Estimates, from a fitted model

Columns: ML-estimated lattice thermal conductivity [W/mK]; ML-estimated thermal conductivity [W/(cm K)]; ML-estimated formation enthalpy [eV per atom]
TaMn3O4: 7.1, 0.080, -2.07
Sb1.9Ga0.1Te3: 0.73, 0.0095, -0.14
Sr5Ga2Sb6: 0.96, 0.0109, -0.90
Ho₂Tl₂CrSiO₉: 2.20, 0.0150, -2.62
GeSbMg₃: 2.36, 0.0227, -0.42
EuCd₁.₇Zn₀.₃P₂: 2.44, 0.0273, -0.77
CaEr₃Zn₂Sb₅: 1.17, 0.0169, -0.86